crystal & method & remark & work of separation with slabs frozen at the interface geometry [J/m2] \\
\hline
AgCr on amorphous ZrO2 & ML-r²SCAN & a learned potential made the glass & 0.92 \\
amorphous hafnium oxide covered by crystalline SiTi, with 7 O/nm² at the interface & ML-r²SCAN & a learned potential made the glass & 3.33 \\
amorphous zirconia covered by crystalline Ru$_3$Nb & ML-r²SCAN & a learned potential made the glass & 2.80 \\
amorphous alumina covered by Zn$_3$Lu, with 7 O/nm² at the interface & ML-r²SCAN & a learned potential made the glass & 3.33 \\
crystalline Ag3Ta on amorphous HfO2 with 2 O/nm² between them & ML-r²SCAN & a learned potential made the glass & 2.66 \\
amorphous alumina covered by Ag$_3$Mo & ML-r²SCAN & a learned potential made the glass & 0.63 \\
amorphous silica covered by crystalline Pd$_3$Mo & ML-r²SCAN & a learned potential made the glass & 0.81 \\
amorphous hafnium oxide covered by Ru$_3$Sr, with 2 O/nm² at the interface & ML-r²SCAN & a learned potential made the glass & 2.67 \\
IrSi3 on amorphous SiO2 & ML-r²SCAN & a learned potential made the glass & 0.71 \\
amorphous zirconia covered by Hf$_3$Os & ML-r²SCAN & a learned potential made the glass & 4.15 \\
crystalline NbAlN2 on amorphous HfO2 with 2 O/nm² between them & ML-r²SCAN & a learned potential made the glass & 4.08 \\
amorphous zirconia covered by crystalline Zr$_3$ScC$_4$, with 7 O/nm² at the interface & ML-r²SCAN & a learned potential made the glass & 2.85 \\
amorphous silica covered by largely disordered Mo$_3$Sr & ML-r²SCAN & a learned potential made the glass & 3.00 \\
amorphous alumina covered by Ga$_3$Ta & ML-r²SCAN & a learned potential made the glass & 0.69 \\
amorphous alumina covered by largely disordered La$_3$Mo & ML-r²SCAN & a learned potential made the glass & 3.60 \\
amorphous hafnium oxide covered by largely disordered PbPd & ML-r²SCAN & a learned potential made the glass & 0.35 \\
crystalline Hf3LaC4 on amorphous HfO2 with 2 O/nm² between them & ML-r²SCAN & a learned potential made the glass & 3.71 \\
amorphous hafnium silicate covered by BiNi & ML-r²SCAN & a learned potential made the glass & 0.08 \\
amorphous alumina covered by magnesium, with 4.5 O/nm² at the interface & ML-r²SCAN & a learned potential made the glass & 2.73 \\
crystalline CuIr on amorphous Al2O3 & ML-r²SCAN & a learned potential made the glass & 1.21 \\
amorphous alumina covered by yttrium monosilicide & ML-r²SCAN & a learned potential made the glass & 2.42 \\
amorphous alumina covered by Nb$_3$Ni, with 4.5 O/nm² at the interface & ML-r²SCAN & a learned potential made the glass & 2.44 \\
amorphous hafnium silicate covered by largely disordered RuSr & ML-r²SCAN & a learned potential made the glass & 2.84 \\
amorphous zirconia covered by Lu$_3$Pt, with 7 O/nm² at the interface & ML-r²SCAN & a learned potential made the glass & 4.42 \\